Surrogate-model predictions:

compound; space group; system; method; ionization potential [eV]
tetragonal ZnBeHfCN4; I-42d, no. 122; (110) surface; ML-r2SCAN+rVV10; 5.5